## monoclinic chromium(III) vanadate (001) surface in C2/m, from the bulk band edges
ML-r2SCAN results
ionization potential: 6.8 eV

## tetragonal CaCu<sub>2</sub>O<sub>4</sub> in I4<sub>1</sub>/a, fluorine-for-oxygen substitution (FO)
ML-HSE06 results
remark: further charges may be stable
transition level above valence band (+1/0): 1.2 eV

## Mn4Cr3In2 in P-1, (011) surface
ML-r2SCAN results
surface energy: 1.4 J/m²

## zircon gadolinium orthovanadate, gadolinium diffusion via vacancies, ion charge: 3, path: the easiest
ML-HSE06 on a learned potential's paths results
migration barrier: 2.4 eV

## amorphous Zr51Hf44Ge5 oxynitride with 25% N
ML-r²SCAN with HSE06's shift results
remark: a learned potential made the glass; this method failed a lab check
predicted Tauc gap: 3.6 eV

## SnGe2Si in Pc, neutral Sn vacancy, Sn-rich
ML-r2SCAN results
formation energy: 2.8 eV

## rhombohedral MgHfZn<sub>17</sub> in R3m
ML-r2SCAN results
formation energy: -0.1 eV per atom

## orthorhombic YBPtN<sub>4</sub> in Pna2<sub>1</sub>
ML-r2SCAN results
remark: without LO-TO splitting
highest zone-center phonon frequency: 1613 cm⁻¹

## rhombohedral TmSc<sub>7</sub>Te<sub>6</sub>O<sub>24</sub> in R3m
ML-r2SCAN results
shear modulus: 47 GPa

## Ag3PS4 in Pmn21, Cd on Ag's site
an ML model of the study of a defect (r²SCAN, against HSE06's band edges) results
remark: further charges may be stable
defect's formation energy in mid-gap, under the growth that favours it: 0.8 eV

## Ge<sub>0.8125</sub>Si<sub>0.1875</sub>/Ge<sub>0.0625</sub>Si<sub>0.9375</sub> heterojunction grown on GaAs(110)
ML-HSE06+SOC results
remark: this method failed a lab check
electron barrier from the first layer into the second: -0.4 eV

## a-GeO<sub>2</sub>-TiO<sub>2</sub>-Nb<sub>2</sub>O<sub>5</sub> (molar ratio 57.3:38.5:4.2)
ML-r²SCAN+rVV10 results
remark: a learned potential made the glass
formation energy: -2.4 eV/atom

## monoclinic CuNi(OH)<sub>4</sub> (101) surface in C2/c
ML-r²SCAN+U+rVV10 results
ionization potential: 4.9 eV

## In<sub>0.5625</sub>Al<sub>0.1875</sub>Ga<sub>0.25</sub>As/GaAs<sub>0.25</sub>P<sub>0.6875</sub>Sb<sub>0.0625</sub> heterojunction grown on GaAs<sub>0.125</sub>P<sub>0.875</sub>(001)
ML-HSE06+SOC results
remark: this method failed a lab check
hole barrier from the first layer into the second: 0.4 eV

## amorphous Ti64Ta23Sb13 oxide
ML-r2SCAN results
remark: a learned potential made the glass
predicted gap with tail states: 2.9 eV

## PtTe<sub>2</sub> monolayer in contact with Sn(101)
ML-r²SCAN+rVV10 results
unrelaxed work of separation: 0.5 J/m²